Estimates, from a fitted model

Columns: ML-estimated Young's modulus [gigapascals]; ML-estimated fusion temperature [kelvins]
Ag2AlGe2 81, 828
Ti<sub>0.3705</sub>Hf<sub>0.0195</sub>Ta<sub>0.58</sub>V<sub>0.03</sub>C 516, 3314
Fe<sub>2</sub>Hf<sub>0.3</sub>Ti<sub>0.7</sub> intermetallic 212, 1756
MnV2 197, 1872
C<sub>3</sub>Cr<sub>2</sub>La<sub>2</sub> 140, 1842
Dy3Nb0.79Ta0.21O7 (Fm-3m) 202, 2362
cubic Ti<sub>0.77</sub>V<sub>0.23</sub>N (titanium vanadium nitride) (Fm-3m, cubic) 418, 2771
ErLi<sub>3</sub>Sb<sub>2</sub> (erbium lithium antimonide) 79, 1422
Li<sub>4</sub>TiGe<sub>2</sub> (lithium titanium germanide) 69, 1104
O<sub>5</sub>C<sub>3</sub> 12.9, 268
Fe<sub>7</sub>Cu<sub>6</sub> intermetallic 153, 1342
Sr<sub>2</sub>CBr<sub>2</sub>O<sub>3</sub> 43.1, 1184
NbGa<sub>2</sub> intermetallic 204, 1576
cubic HfZrTaVC<sub>4</sub> (Fm-3m, cubic) 446, 3250
Nb1.9Co11.1 230, 1622
cubic CeV<sub>4</sub>Au intermetallic (F-43m, cubic) 109, 1497
Pr<sub>5</sub>Gd<sub>2</sub>Al<sub>4</sub>Zn<sub>4</sub>Ga<sub>3</sub> 97, 1289
hexagonal Ti<sub>0.89</sub>Mg<sub>0.11</sub>B<sub>2</sub> (titanium magnesium boride) (P6/mmm, hexagonal) 517, 3092
LaPd<sub>2</sub> intermetallic 99, 1627
Pt<sub>2.81</sub>Rh<sub>1.19</sub> intermetallic 233, 1907
SiAu 106, 958
Mn<sub>2</sub>B<sub>2</sub>Ge 250, 1591
Ce<sub>2</sub>CdSi<sub>2</sub> (cerium cadmium silicide) 109, 1637
Au<sub>0.95</sub>Fe<sub>0.05</sub> intermetallic 81, 1194